Neural-network predictions for real and hypothetical materials (not simulated directly)

When BaSr2AlO6 (space group #14) is calculated with ML-r2SCAN shifted to the HSE06 gap, the direct absorption at 589 nm is 0.0 per μm. When CsK2Au3As2 (space group #166) is calculated with ML-r2SCAN+rVV10 shifted to the HSE06 gap, the direct absorption at 589 nm is 11.0 per μm.